A fitted model's guesses for possibly hypothetical materials (not first-principles results).

Task: estimate the ML-r²SCAN result for Zn₂In₂Ag₂Te₃Se₃ in #2.
Answer: r2SCAN high-frequency relative permittivity 8.4

Task: estimate the ML-r²SCAN result for yttrium niobate (YNbO₄) in #15.
Answer: ε_inf 4.52

Q: What does ML-r2SCAN and PBEsol+U give for Cu₄FeGe₂Te₇ in #2?
A: The ε_inf is 20.6.

Task: estimate the ML-HSE06, on the structure from r2SCAN+U result for Ba₃Ta₆Fe₄O₂₃ in #1.
Answer: ε_inf 4.40

Q: What does ML-r²SCAN give for Nd3AgSnS7 in P63?
A: The ε_inf is 6.96.

Q: What does ML-HSE06 give for Pb₃Nb₂O₈ in #5?
A: The ε_inf is 5.23.

Task: estimate the ML-r2SCAN and r2SCAN+rVV10 result for Ag₆TiCrSe₈ in #115.
Answer: ε_inf 7.00

Task: estimate the ML-r2SCANh result for ZrZnPN in #156.
Answer: ε_inf 11.7

Task: estimate the ML-r2SCAN and HSE06 result for Ga₂GeO₅ in #2.
Answer: ε_inf 3.52

Task: estimate the ML-r²SCAN result for tantalum oxyphosphate (TaO(PO₄)) in #9.
Answer: ε_inf 3.51

Task: estimate the ML-r²SCAN result for Ba₅Y₂Au₂O₁₁ in #18.
Answer: r2SCAN high-frequency relative permittivity 4.41

Q: What does ML-r²SCAN give for orthorhombic perovskite HoGaO₃?
A: The ε_inf is 4.17.

Task: estimate the ML-HSE06 result for Sr₂Al₂TiO₇ in #4.
Answer: ε_inf 2.97

Task: estimate the ML-r²SCAN result for Zn(OH)Cl in #186.
Answer: r2SCAN high-frequency relative permittivity 3.14

Q: What does ML-r²SCAN give for KCa₈Nb₃Mo₂O₂₂ in #11?
A: The ε_inf is 4.11.

Task: estimate the ML-HSE06 result for Bi₂MgZrO₆ in #146.
Answer: ε_inf 4.94

Q: What does ML-r2SCAN+U and HSE06 give for TiMn₇Pt₄O₂₄ in #8?
A: The ε_inf is 6.93.

Q: What does ML-r²SCAN give for SrTa₄FeO₁₂ in #2?
A: The ε_inf is 4.95.

Q: What does ML-HSE06 give for barium hexafluoroarsenate (Ba(AsF₆)₂) in #115?
A: The ε_inf is 1.89.

Q: What does ML-HSEsol give for β-sodium thioantimonate?
A: The ε_inf is 4.27.

Q: What does ML-r²SCAN give for TlBiSb₁₂Se₂O₃₄ in #148?
A: The r2SCAN high-frequency relative permittivity is 4.16.

Q: What does ML-r²SCAN give for Sr₃(BO₃)P in #194?
A: The ε_inf is 4.35.

Task: estimate the ML-r²SCAN result for Li₂GeBr₄ in #65.
Answer: r2SCAN high-frequency relative permittivity 4.14

Q: What does ML-r²SCAN give for AgZnBSe3 in R32?
A: The r2SCAN high-frequency relative permittivity is 6.02.